According to ML-r²SCAN, Fe4 Pd3 (Pmma) has a width of the photon-energy range with hyperbolic dispersion of 0.000 eV. At the ML-r²SCAN level, Al2 Pd8 Sb1 (C2/m) shows a width of the photon-energy range with hyperbolic dispersion of 0.000 eV. At the ML-r²SCAN level, Ir1 Pt4 Zn5 (P4/mmm) shows a width of the photon-energy range with hyperbolic dispersion of 0.000 eV. According to ML-r²SCAN, Ir2 Ni1 Rh1 (P4/mmm) has a width of the photon-energy range with hyperbolic dispersion of 0.000 eV.